These calculated values have been blurred a little, so none is exact

{"compound": "carbon (C)", "space_group": "Fd-3m", "system": "diffusion of interstitial boron, diamond-cubic, singly positive", "method": "approximate DFT (r2SCAN)", "migration barrier (in all three dimensions) [eV]": 0.24}